| formula | symmetry | functional | result |
|---|---|---|---|
| Rh4PtY2P3 | No. 38 | ML-DFT (r2SCAN) | plasma energy 3.0 eV |
| Fe3Zr3Nb2 | No. 6 | ML-DFT (r2SCAN) | plasma energy 2.3 eV |
| Mg17LaCa | No. 65 | ML-DFT (r2SCAN) | plasma energy 3.6 eV |
| Sn2W3S2 | No. 199 | ML-DFT (r2SCAN) | plasma energy 2.5 eV |
| Zr15Ba2Si9H | No. 12 | ML-DFT (r2SCAN) | plasma energy 1.9 eV |
| LaSc2Zn2Ga2Cu2Si2 | Immm | ML-DFT (r2SCAN) | plasma energy 3.2 eV |
| Cu2Co2GaCa7P5 | No. 8 | ML-DFT (r2SCAN) | plasma energy 1.7 eV |
| Sc5BAg4 | No. 123 | ML-DFT (r2SCAN) | plasma energy 4.1 eV |
| Nb5Au4Si4 | I4/m | ML-DFT (r2SCAN) | plasma energy 2.6 eV |
| NbZn3Fe10Co12Sb | I4/mmm | ML-r²SCAN, from the Fermi surface | direction-averaged plasma frequency 3.8 eV |
| ZnPt5Ni6 | No. 65 | ML-DFT (r2SCAN) | plasma energy 5.4 eV |
| CrNb3Ta4 | No. 123 | ML-DFT (r2SCAN) | plasma energy 6.8 eV |